Estimates for ideal, clean interfaces

When the hexagonal Mo2GaC(10-10)/B2 TiRe(110) interface is calculated with estimated r2SCAN+rVV10, the work of separation is 4.1 J/m².
When the corundum-type Mg4Nb2O9(0001)/rhombohedral ZnTiO3(0001) interface is calculated with estimated r2SCAN+rVV10, the work of separation is 2.6 J/m².
We ran estimated r2SCAN+rVV10 on P63/mmc Ti(0001) on P6/mmm YGa2(10-11) and found that its work of separation is 3.1 J/m².
We ran estimated r2SCAN+rVV10 on the cubic LiBr(100)/hexagonal ZnO(11-20) interface and found that its work of separation is 1.2 J/m².
When Fm-3m ZrB12(100) on Fd-3m YPt2(100) is calculated with estimated r2SCAN+rVV10, the work of separation is 3.8 J/m².
When the rock-salt NaI(100)/grossite CaAl4O7(100) interface is calculated with estimated r2SCAN+rVV10, the work of separation is 0.6 J/m².
When Au(001) on ZnGa2O4(001) is calculated with estimated r2SCAN+rVV10 (remark: this method failed a lab check: a work of adhesion's change between two substrates), the work of separation is 1.1 J/m².
We ran estimated r2SCAN+rVV10 on Fm-3m Ag(111) on Fm-3m YP(100) and found that its work of separation is 1.2 J/m².